Estimates, from a fitted model

Columns: ML-estimated fundamental gap [electron volts]; ML-estimated formation enthalpy [eV atom⁻¹]; ML-estimated Young's modulus [GPa]
In2TiCu2S4 1.2 -0.75 66
B1.95Al0.05O3 (Cmc2_1) 8.5 -2.70 163
Sc2MnO4 4.1 -3.40 174
LiFeCr2O8 1.5 -1.78 78
Cs2TeI5Br 1.5 -0.94 16.4
Y1.85Tm0.15O3 5.7 -3.94 177
Fe2Si2O7 2.7 -2.46 172
Ag0.97Cu0.03AsS2 2.0 -0.17 34.1
Pb0.97K0.03S 0.50 -0.52 72
As1.6Si0.4S3 2.3 -0.30 27.2
K2Ba3Mo2H6O13 4.0 -2.06 42.8
DyZnO2 3.4 -2.86 129
Zn0.95S0.05O 3.3 -1.81 114
KZn2EuF2O3 3.3 -2.67 97
Cs3YbV2O8 3.2 -2.78 67
TlBi0.57Sb0.43Te2 0.11 -0.25 49.7
RbLi0.03Te1.97O6 1.4 -1.34 125
Ag2O2.92F0.08 1.3 -0.05 91
Nb1.96Sb0.04Cd2O7 3.6 -2.31 170
LaTe2BrO5 4.0 -1.94 59
MgNd2Se4 2.2 -1.94 60
Gd2Mn2O7 2.0 -2.88 247
Cs2SnI5.3Cl0.7 1.3 -1.13 13.0
Li0.3Cu1.7ZnSiS4 3.0 -0.80 86
CdBi2Mo3S10 1.1 -0.62 67
NiGeTe3 0.27 -0.19 44.2
Rb2Cd(GeO3)2 4.1 -1.91 73
NdDySe3 1.6 -2.13 81
Sm1.6Sc0.4O3 5.1 -3.84 173
CsTi1.06W0.94O6 3.2 -2.66 128
NdSc0.01In0.99O3 4.1 -2.85 171
Ni0.99Cd0.01Nb2O6 (P-31m) 2.8 -2.51 194